| Formula | Theory | Work of adhesion W_adh for rigid separation [J/m^2] |
|---|---|---|
| monolayer phosphorene on Cu(110) | ML-r2SCAN+rVV10 | 1.67 |
| 1L TiS3 in contact with Rh(111) | ML-r2SCAN+rVV10 | 2.44 |